Formula  Space group  Theory  Result
Cs2ZrW3O12  R-3m  ML-r²SCAN  high-frequency dielectric constant ε_∞ (r2SCAN) 4.82
BaGeTe2  Pm  ML-HSE06  ε_∞ 9.6
NiFeGe2O6  C2/c  ML-HSE06  ε_∞ 3.70
K3Ca2UO6  C2/m  ML-HSE06  ε_∞ 3.19
Cs2MgBeAs2  Ibam  ML-HSE06  ε_∞ 6.27
Na6Fe4H6F27  Pa-3  ML-r2SCAN+U and HSE06  ε_∞ 2.02
Ag2AlF5  P4/mmm  ML-r²SCAN  high-frequency dielectric constant ε_∞ (r2SCAN) 2.44
ScSbO4  C2/c  ML-r2SCAN and PBEsol  ε_∞ 4.88